Estimates from a network trained on simulations:

[ML-r2SCAN on a learned potential's paths] Pr(HF)(BF4)2F (P21/m), H migration by the interstitial mechanism, charge: 1, path: the easiest: migration barrier = 0.26 eV
[ML-DFT (r2SCAN)] Cu, single silicon impurity atom: solution enthalpy referenced to the pure solute element = -0.22 eV